Nb3V(PO4)6 [P1, triclinic] | ML-HSE06 hybrid DFT | estimated E_gap 2.69 eV
Al8O7Cl8 [P-1, triclinic], (120) surface plane | ML-r2SCAN+rVV10 | surface formation energy 0.54 J/m^2
Zn6SnGe8Pd9O32 [P-1, triclinic] | ML-r2SCAN+U | incompressibility 135 GPa
AlSb/Ga0.3125In0.6875P on a (001) AlAs0.25Sb0.75 substrate | ML-HSE06 + SOC (remark: this method failed a lab check) | barrier height for holes going from AlSb to In0.6875Ga0.3125P 0.44 eV
CsLuCdSe3 [Cmcm, orthorhombic], (010) surface plane | ML-r2SCAN meta-GGA | valence band maximum below the vacuum level 2.93 eV
La2ZnSn [Fm-3m, cubic] | ML-r2SCAN meta-GGA | bare plasma frequency ω_pl 3.09 eV
BaZrO3(100) covered by CuCrO2(01-12) | ML-r2SCAN+rVV10 with HSE06 band edges | barrier height for holes going from CuCrO2 to BaZrO3 1.93 eV
AsH13C7N [P1] | ML-r2SCAN+rVV10 | hole mass 4.2 mₑ
AgSbS2 [P3m1], at 300 K | ML-r2SCAN meta-GGA | phonon thermal conductivity of the isotopically pure crystal 0.68 W/(m K)
Th14Ir3Pt3 [Pmn21, orthorhombic] | ML-r2SCAN meta-GGA | estimated E_gap 0.00 eV
CaW metallic glass (atomic ratio Ca:W = 52:48) | ML-r2SCAN meta-GGA (remark: a learned potential made the glass) | formation energy per atom 0.41 eV per atom
Na8Ta2WO12 [Cc] | ML-HSE06 hybrid DFT | estimated E_gap 4.94 eV
Re2InAlSi2 [Pmma, orthorhombic] | ML-r2SCAN meta-GGA | incompressibility 193 GPa
YAu3O3 [R-3c] | ML-r2SCANh | static k value 12.1
WO3(010) with a CoAl(110) overlayer | ML-r2SCAN+rVV10 with HSE06 band edges | E_c − E_F at the interface -0.10 eV
VH2 on a ZnSe(001) substrate | ML-r2SCAN with HSE06 band edges (remark: this method failed a lab check) | E_c − E_F at the interface 0.96 eV
CaZrO3/Ba0.5Sr0.5Ti0.25Ge0.75O3 on a (001) BaTiO3 substrate | an ML model of a dielectric-dependent hybrid + SOC (remark: this method failed a lab check) | barrier height for electrons going from CaZrO3 to Ba0.5Sr0.5Ti0.25Ge0.75O3 -2.13 eV
Pd3Si [Pmmn, orthorhombic] | ML-r2SCAN meta-GGA | estimated E_gap 0.00 eV
Fe3Al(110)/Zr3Ge(110) interface | ML-r2SCAN+rVV10 (remark: this method failed a lab check) | ideal work of separation (W_sep) 3.79 J/m^2
a-GeTeSe (atomic ratio Ge:Te:Se = 27:53:20) | an ML model of a learned potential | mass per unit volume 5.01 g/cm^3
Ca9Mg3B2P6N16 [I-4, tetragonal] | ML-r2SCAN meta-GGA | E_form -1.15 eV per atom
Pb3Ba deposited on amorphous Al2O3, interfacial oxygen 2 nm⁻² | ML-r2SCAN meta-GGA (remark: a learned potential made the glass; this method failed a lab check) | effective work function 3.86 eV
Zn2FeO2N [Cmc21, orthorhombic], temperature: 300 | ML-r2SCAN meta-GGA | κ_L (avg., isotopically pure, 300 K, r2SCAN-BTE) 28.6 W/(m K)
N-terminated tungsten carbide-structured TaN(10−12) with a Ta(110) overlayer | ML-r2SCAN+rVV10 (remark: this method failed a lab check) | separation work 4.27 J/m^2